formula, theory, effective LO phonon energy ħω_LO [meV]
alpha-BBO (BBO), ML-DFT (r2SCAN), 43.6